At the ML-r²SCAN+rVV10 level, monoclinic Fr₂Na₃Br₅ in C2/m shows a CBM effective mass of 0.3 m_e. According to ML-r2SCAN, triclinic Na₈ThAl₆Sb₈P₂ in P1 has a CBM effective mass of 0.7 m_e. According to ML-r²SCAN+rVV10, orthorhombic Cs₂MnSiTe₄ in Fddd has a CBM effective mass of 1.3 m_e. According to ML-r2SCAN, Na5YO4 in P42/nmc has a CBM effective mass of 0.5 m_e.